Q: What does ML-r²SCAN give for orthorhombic Na₂IClO₆ [No. 62]?
A: The polaronic binding energy of a hole is 327 meV.

Q: What does ML-r2SCAN+U give for monoclinic YCoW₂O₈ [No. 3]?
A: The θ_D (from mean phonon frequency) is 698 K.

Q: What does ML-r²SCAN give for tetragonal Mo₄Si₇ [No. 116]?
A: The bulk-to-shear modulus ratio is 1.41.

Task: estimate the ML-r²SCAN result for monoclinic ZnBi₂S₄ [No. 12] (at a temperature of 300 K).
Answer: phonon thermal conductivity for a grain size of 100 nm 0.99 W/(m K)

Task: estimate the ML-r2SCAN+rVV10 result for orthorhombic TlSO₂I [No. 59].
Answer: electron effective mass along the c axis 1.53 mₑ

Task: estimate the ML-r²SCAN result for rhombohedral CaBi₂ZrO₆ [No. 146].
Answer: largest longitudinal component of the piezoelectric stress tensor in any direction 4.71 C/m²

Task: estimate the ML-DD-r2SCANH with spin-orbit coupling result for Mg3Ga6SiGe2N12 [Pc].
Answer: E_g^dir − E_g (DD-r2SCANH) 0.002 eV

Q: What does ML-r²SCAN give for trigonal Mn₂Rh₃PdSn₂ [No. 156]?
A: The cohesive energy per atom with spin-orbit coupling (SOC) is 4.52 eV per atom.

Task: estimate the ML-r²SCAN result for tetragonal Zn₂Pd₄As₃P [No. 119].
Answer: longitudinal sound velocity 4.35 km s⁻¹

Q: What does ML-r²SCAN give for monoclinic IrInH₆ [No. 5] (at a temperature of 300 K)?
A: The anharmonic phonon line width in % of frequency (heat-capacity-weighted average) is 5.10.

Q: What does ML-r2SCAN+U give for CaMg2MnSn2O9 [P-3m1]?
A: The basal-plane hole effective mass is 4.5 mₑ.

Task: estimate the ML-r²SCAN result for Cs2RhF6 [I4/mmm].
Answer: longitudinal sound velocity 2.71 km s⁻¹